These calculated values have been blurred a little, so none is exact.

The predicted upper-bound estimate of the three-dimensional migration energy barrier for Hf_i diffusion in rhombohedral yttrium oxyfluoride (R-3m, rhombohedral, 4+ charge state) (remark: r2SCAN's barrier changed by +0.34 eV from the smaller supercell to the larger, so it may not be converged in the cell's size; In r2SCAN the search met a form with two or more host atoms on other elements' sites, 3.1 eV under the path's top; The lowest form's or the saddle's largest moves, in the smaller cell and then in HSE06, add up to over 0.8 Å, so HSE06's value is less sure), using approximate r²SCAN, is about 4.89 eV.
The segregation energy at the most favorable site for phosphorus in rhodium at 800 K, according to approximate r²SCAN, is about -1.9 eV.
In the case of the tetragonal AlGaAs2(112) [zincblende (110)]/hexagonal MoSe2(0001) heterointerface, the conduction band lineup (AlGaAs2 measured from MoSe2) from approximate r2SCAN+rVV10 with HSE06 band edges is 0.22 eV.
Within the approximate r2SCAN with HSE06 band edges approximation, the EF − Ev at the interface for Mg3La deposited on Si(001) (remark: this method failed its lab check) takes the value 0.58 eV.
Applied to MoS2 monolayer contacted by Zn(0001), approximate r2SCAN+rVV10 gives the work per unit area to rigidly separate the interface as about 0.7 J/m².
With approximate HSE, the trap depth Ec − Et (1-/1+) for N on C's site next to O on C's site in 4H-SiC (P63mc) is 0.33 eV.
At the approximate r²SCAN level, the trap level Et − Ev (1-/1+) for a Mg–C defect pair (Mg_Hf–C_O) in o-hafnium oxide (Pca21) is about 2.52 eV.
For a Li–C defect pair (Li_i–C_O) in monoclinic gallium oxide, approximate HSE gives the association energy for EF at midgap (positive = bound) as about -0.78 eV.
The table lists the approximate r2SCAN+rVV10 with HSE06 band edges EF − Ev at the interface for rhombohedral MgCN2(01-12) covered by tetragonal NbP(001) (remark: this method failed a lab check: a barrier's change between two metals on one substrate) as 4.01 eV.
With the approximate HSE functional, the trap level Et − Ev (0/1+) for a vacancy–Si defect pair (v_La–Si_Al) in rhombohedral lanthanum aluminate (R-3c) (remark: the host may rearrange around Si_Al–v_La(+1); the host may rearrange around Si_Al–v_La(0)) works out to 0.6 eV.
Here the highest saddle-point energy for solute jumps for Si-vacancy-assisted migration of Si-site Ge in hexagonal silicon carbide (P63mc, 4H, 2- charge state, unpaired electrons: 2) is given by approximate r²SCAN as 3.24 eV.
Q: What is the approximate r2SCAN+rVV10 work per unit area to rigidly separate the interface for monolayer WSe2 on Ti(10-11)? A: 1.62 J/m².
